Estimates, from a fitted model

# ML-estimated hardness [GPa]; ML-estimated modulus of compression [GPa]; ML-estimated highest phonon frequency [meV]; ML-estimated Debye temperature [K]
NbS1.9O0.1 4.28 57 58.9 300
Y3Sc5Cl12 2.49 35.2 42.7 290
Nb5Si4 13.8 197 59.4 530
RbTmGeS4 2.25 27.9 52.7 220
Al3B 4.12 102 79.1 550
Ti1.5Nb1.5GaC2 (space group P63/mmc) 4.87 199 82.0 600
Mn3Co2 5.3 130 38.4 430
Sc2SiPd5Rh 5.5 165 41.6 280